Machine-learning estimates, not calculations

R-3m PtCoO2(0001) on P-6m2 WN(10-10) by ML-r²SCAN+rVV10 -> work per unit area to separate the interface into two free surfaces 3.9 J/m^2
TaGe2 (0001) (P6_222) deposited on TiRu (110) (Pm-3m) by ML-r²SCAN+rVV10 -> work per unit area to separate the interface into two free surfaces 4.1 J/m^2
SnO (001) (P4/nmm) deposited on AcOBr (001) (P4/nmm) by ML-r²SCAN+rVV10 -> work per unit area to separate the interface into two free surfaces 0.2 J/m^2
YF3 (010) (Pnma) deposited on KHgF3 (110) (Pm-3m) by ML-r²SCAN+rVV10 -> work per unit area to separate the interface into two free surfaces 1.1 J/m^2